Learned estimates of DFT results for possibly hypothetical materials

- F-43m LiZnN(110) on P4/mbm RbAlF4(001): ML-r²SCAN+rVV10 with HSE06 band edges valence offset (film less substrate) 5.19 eV
- MgSnS2(20-1) (P21/c), from the bulk band edges: ML-HSE06 ionization potential 5.21 eV